A fitted model's guesses for real and hypothetical materials (not simulated directly).

Q: What does ML-r2SCAN+rVV10 give for Hg₄Fe₄Ga₄Ba₄O₁₉ (C2, #5)?
A: The cohesive energy Ec is 4.7 eV per atom.

Task: estimate the ML-r²SCAN result for SrRhPt2B (P4/mmm).
Answer: cohesive energy Ec 5.6 eV per atom

Q: What does ML-r2SCAN+rVV10 give for YRh₃As₄O₁₆ (P-4, #81)?
A: The cohesive energy Ec is 4.9 eV per atom.

Task: estimate the ML-r2SCAN+rVV10 result for U₃Sc₄Pu₉N₂Cl₃F₆ (P2/c, #13).
Answer: cohesive energy Ec 5.4 eV per atom